# A fitted model's guesses for possibly hypothetical materials

Crystal	Symmetry	Theory	Remark	Estimated energy gap [eV]
SrHgMnF6 (strontium mercury manganese fluoride)	P312, #149	ML-HSE06	-	2.88
SrLaGaS4	P21/m	ML-HSE06	-	2.42
CaTa2F12	C2/c	ML-HSE06	-	8.30
Ca3NpN3 (calcium neptunium nitride)	Cmcm, #63	ML-HSE06	-	0.69
CuGaICl3	P1, #1	ML-HSE06	-	3.66
Ho3Al5O12 garnet	-	ML-G0W0 with spin-orbit coupling	4f levels left out	7.56
Cd9Te2S7	P-4m2, #115	ML-GW (G0W0@r2SCAN)	-	1.53
Cd3PbSe3S2	P21/m	ML-HSE06 with spin-orbit coupling	-	0.32
Bi4GeS7	C2/m	ML-HSE06 with spin-orbit coupling	-	0.80
LiTl2AgS4 (lithium thallium silver sulfide)	I-4, #82	ML-HSE06	-	1.28
KTlBiCl6	P21	ML-HSE06	-	1.97
Ag2CuMnO4	P2/m	ML-HSE06	-	1.40
NaLaTa2O7 (sodium lanthanum tantalum oxide)	Imma, #74	ML-DD-RSH-CAM with spin-orbit coupling	-	5.37
Zn3Al2Si3O12	Ia-3d	ML-HSE06	-	5.84
Ca12SiSn2Te6	I-42d, #122	ML-DD-r2SCANH with spin-orbit coupling	-	1.34
La17Ti6WO36 (lanthanum titanium tungsten oxide)	P1, #1	ML-HSE06	-	1.38